# A fitted model's guesses (not simulated directly)

Calculations on BiSc2RhO8 (space group Cmmm) with ML-r²SCAN and HSE06 yield an ε_∞ of 6.53. Calculations on Co2Ti3O8 (space group No. 166) with ML-r²SCAN+U and HSE06 yield an ε_∞ of 4.97. Calculations on CaThGe3O9 (space group No. 148) with ML-r²SCAN yield an electronic part of the relative permittivity at the r²SCAN level of 3.80. With ML-r²SCAN+U and HSE06, we obtain for iron(III) niobate (space group No. 12) an ε_∞ of 4.69. Calculations on strontium zinc oxide (space group No. 152) with ML-HSE06 yield an ε_∞ of 3.37. With ML-r²SCAN, we obtain for Li3CaCrN3 (space group No. 100) an ε_∞ of 6.86. Calculations on CdAlSiAs3 (space group Cc) with ML-HSEsol yield an ε_∞ of 9.8. Calculations on TiIn31As4P34 (space group P-1) with ML-r²SCANh yield an ε_∞ of 10.0. With ML-r²SCAN, we obtain for thallium(I) selenide (space group No. 146) an electronic part of the relative permittivity at the r²SCAN level of 13.5. With ML-HSE06, we obtain for KLiN2H4Te2O6 (space group No. 4) an ε_∞ of 2.92. With ML-HSE06, we obtain for barium oxide (space group No. 225) an ε_∞ of 3.74. With ML-HSE06, we obtain for double perovskite LiPr2RuO6 an ε_∞ of 4.96.